# Approximate values from a learned model for real and hypothetical materials (not calculations)

We ran ML-DFT (r2SCAN) on the (100) surface of Pt$_4$Ni$_5$ (space group Pnma) and found that its γ$_{surf}$ is 1.95 J m⁻².
We ran ML-r2SCAN+rVV10 on the (010) surface of Ca$_2$Rb$_3$H$_4$F$_3$ (space group Immm) and found that its γ$_{surf}$ is 0.36 J m⁻².